ML estimates for materials that may not exist (not simulated directly).

Q: What does ML-HSE06 give for V(As) in orthorhombic ZnGeAsP (I212121) (remark: further charges may be stable)?
A: The (0/−) defect level above the top of the valence band is 0.58 eV.

Q: What does ML-r2SCAN+rVV10 with HSE06 band edges give for Nb(110) on La2SiO5(−101) (X1 oxyorthosilicate structure)?
A: The Schottky barrier height for electrons is 1.94 eV.

Task: estimate the ML model of a learned potential result for melt-quenched amorphous S53Ge22Sb14Te11.
Answer: specific mass 3.56 g/cm3

Task: estimate the ML-r2SCAN+rVV10 result for an AgIn5Se8(001)/trigonal Ta2Si(0001) stack (remark: this method failed a lab check).
Answer: ideal work of separation (W_sep) 2.84 J/m2

Q: What does ML-r2SCAN with HSE06's shift give for melt-quenched amorphous Al2O3-MgO-HfO2-Y2O3 (molar ratio 27.6:34.5:27.6:10.3) (remark: a learned potential made the glass; this method failed a lab check)?
A: The predicted optical gap E_opt from Tauc extrapolation is 5.70 eV.

Q: What does ML-r2SCAN+rVV10 give for Pd(111) on a B-terminated AlB2(10−14) (aluminium diboride structure) substrate (remark: this method failed a lab check)?
A: The separation work is 3.90 J/m2.

Task: estimate the ML-r2SCAN result for Zn3Co3Rh5Au5 (P4/mmm) (remark: without LO-TO splitting).
Answer: highest optical phonon frequency at Γ 243 cm⁻¹

Q: What does ML-BEEF-vdW, on RPBE's structures give for the (21-30) surface of V2CuC (P63/mmc)?
A: The energy of adsorption E_ad of hydrogen at the BEEF-vdW level is -0.75 eV.